{"compound": "B5V2O12", "space_group": "No. 5", "method": "ML-r2SCAN+U and HSE06", "low-frequency dielectric constant": 7.8}
{"compound": "ZrRu2 on Ge(001)", "method": "ML-r2SCAN with HSE06 band edges", "remark": "this method failed a lab check", "electron injection barrier [eV]": 0.45}
{"compound": "YMg4Pd", "space_group": "No. 63", "method": "ML-r2SCAN meta-GGA", "estimated bandgap [eV]": 0.00}
{"compound": "Pt6ZnSb", "space_group": "No. 225", "system": "(111)-oriented surface", "method": "ML-r2SCAN meta-GGA", "specific surface energy [J/m²]": 1.35}